Estimated by a model fitted to DFT

According to ML-estimated HSE06, In substituting for Y paired with a vanadium interstitial in C-type Y2O3 has an E_bind (In_Y⁰ + vanadium_i⁺³ → (In_Y-vanadium_i)⁺³, positive means attraction) of 0.48 eV.
According to ML-predicted HSE06, the Ga-Si pair (GaC–SiC) in 4H-SiC (#186) has an E_bind (neutral pair from neutral constituents, positive means attraction) of 0.36 eV.
At the ML-predicted HSE06 level, the K-Sn pair (KB–SnB) in c-BN shows an E_bind (K_B⁺¹ + Sn_B⁺¹ → (K_B-Sn_B)⁺², positive means attraction) of 0.35 eV.
According to surrogate HSE06, the Fe-S pair (FeAl–SN) in wurtzite AlN has an E_bind (neutral pair from neutral constituents, positive means attraction) of 3.1 eV.
At the ML-HSE06 level, the Ge-In pair (GeHf–InZr) in monoclinic ordered Hf0.5Zr0.5O2 (#7) (ordered alloy structure) shows an E_bind (Ge_Hf⁰ + In_Zr⁻¹ → (Ge_Hf-In_Zr)⁻¹, positive means attraction) of 0.2 eV.
At the surrogate HSE06 level, Au on Si's site next to interstitial N in diamond cubic Si (Fd-3m) shows an E_bind (Au_Si⁰ + N_i⁰ → (Au_Si-N_i)⁰, positive means attraction) of 1.46 eV.
At the ML-predicted HSE06 level, C on O's site next to N on O's site in hexagonal La2O3 (P-3m1) shows an E_bind (C_O⁺⁶ + N_O⁺¹ → (C_O-N_O)⁺⁷, positive means attraction) of 0.48 eV.
At the surrogate HSE06 level, the Al-O pair (AlGa–OSb) in GaSb-I shows an E_bind (neutral pair from neutral constituents, positive means attraction) of 0.48 eV.
According to ML-predicted HSE06, the P-H pair (P_C–H_i) in diamond (C) has an E_bind (E_F = E_v + E_g/2, positive means attraction) of 0.21 eV.
According to surrogate HSE06, the As-Cl pair (As_Ca–Cl_i) in cubic CaF2 (#225) has an E_bind (neutral pair from neutral constituents, positive means attraction) of 3.12 eV.
According to estimated HSE06, Ca on Ga's site next to interstitial Cl in wurtzite GaN (P63mc) has an E_bind (Ca_Ga⁻¹ + Cl_i⁻¹ → (Ca_Ga-Cl_i)⁻², positive means attraction) of 0.24 eV.
At the estimated HSE06 level, the Ba-Mn pair (BaAl–MnAl) in α-Al2O3 (#167) shows an E_bind (n-type limit, E_F = E_c, positive means attraction) of -0.49 eV.
At the ML-HSE06 level, the C-Ni pair (C_i–Ni_i) in cubic BAs (#216) shows an E_bind (p-type limit, E_F = E_v, positive means attraction) of 0.4 eV.
According to ML-predicted HSE06, the I-P pair (ITe–PTe) in zinc-blende CdTe has an E_bind (I_Te⁺¹ + P_Te⁻¹ → (I_Te-P_Te)⁰, positive means attraction) of 0.38 eV.
At the ML-HSE06 level, the Be-vacancy pair (BeSi–VHf) in tetragonal HfSiO4 (#141) shows an E_bind (p-type limit, E_F = E_v, positive means attraction) of 0.75 eV.
At the ML-HSE06 level, the Be-F pair (BeSi–FO) in tetragonal ZrSiO4 (#141) shows an E_bind (Be_Si⁻¹ + F_O⁺¹ → (Be_Si-F_O)⁰, positive means attraction) of 1.44 eV.
At the ML-HSE06 level, the C-Zr pair (CTe–ZrZn) in zinc-blende ZnTe shows an E_bind (E_F = E_v + E_g/2, positive means attraction) of 1.67 eV.
At the estimated HSE06 level, the Fe-Ge pair (FeGa–GeIn) in CuAu-I ordered In0.5Ga0.5As (ordered alloy structure) shows an E_bind (p-type limit, E_F = E_v, positive means attraction) of 0.04 eV.
At the estimated HSE06 level, the Ga-Sb pair (GaGe–SbGe) in diamond-cubic Ge (#227) shows an E_bind (Ga_Ge⁻¹ + Sb_Ge⁺¹ → (Ga_Ge-Sb_Ge)⁰, positive means attraction) of 0.44 eV.
According to surrogate HSE06, the Nb-Ni pair (Nb_Hf–Ni_i) in baddeleyite-type HfO2 has an E_bind (neutral pair from neutral constituents, positive means attraction) of 0.41 eV.
At the ML-predicted HSE06 level, the Al-S pair (AlIn–SO) in bixbyite In2O3 shows an E_bind (Al_In⁰ + S_O⁺² → (Al_In-S_O)⁺², positive means attraction) of 0.76 eV.
According to ML-predicted HSE06, the Sc-W pair (Sc_W–W_i) in 2H-WSe2 has an E_bind (Sc_W⁻¹ + W_i⁺² → (Sc_W-W_i)⁺¹, positive means attraction) of 1.67 eV.
According to ML-predicted HSE06, As on Si's site next to Sn on Si's site in zinc-blende SiGe (F-43m) (an ordered alloy) has an E_bind (As_Si⁺¹ + Sn_Si⁰ → (As_Si-Sn_Si)⁺¹, positive means attraction) of 0.01 eV.
According to ML-estimated HSE06, Al on Zr's site next to In on Zr's site in monoclinic ZrO2 (P21/c) has an E_bind (Al_Zr⁰ + In_Zr⁰ → (Al_Zr-In_Zr)⁰, positive means attraction) of 1.53 eV.
At the surrogate HSE06 level, Na on Al's site next to W on Al's site in rhombohedral LaAlO3 (R-3c) shows an E_bind (neutral pair from neutral constituents, positive means attraction) of 6.87 eV.
According to ML-HSE06, C on O's site next to Zr on Cu's site in Cu2O (Pn-3m) has an E_bind (neutral pair from neutral constituents, positive means attraction) of 1.93 eV.
At the ML-predicted HSE06 level, As on Ga's site next to interstitial Li in zinc-blende GaAs (F-43m) shows an E_bind (E_F = E_v + E_g/2, positive means attraction) of 0.14 eV.
At the ML-estimated HSE06 level, the Fe-O pair (Fe_Si–O_i) in α-quartz SiO2 shows an E_bind (Fe_Si⁻¹ + O_i⁻² → (Fe_Si-O_i)⁻³, positive means attraction) of -1.23 eV.
According to surrogate HSE06, the Zr-vacancy pair (ZrZn–VZn) in wurtzite ZnO (#186) has an E_bind (n-type limit, E_F = E_c, positive means attraction) of 2.24 eV.
According to ML-predicted HSE06, the Cu-H pair (Cu_i–H_i) in 2H-WS2 (#194) has an E_bind (p-type limit, E_F = E_v, positive means attraction) of -0.27 eV.
At the ML-HSE06 level, Sn on Mo's site next to interstitial Mn in 2H-MoS2 (P63/mmc) shows an E_bind (E_F = E_v + E_g/2, positive means attraction) of 1.99 eV.
At the ML-predicted HSE06 level, the K-P pair (KSn–PSn) in tetragonal SnO shows an E_bind (K_Sn⁻¹ + P_Sn⁺¹ → (K_Sn-P_Sn)⁰, positive means attraction) of 0.7 eV.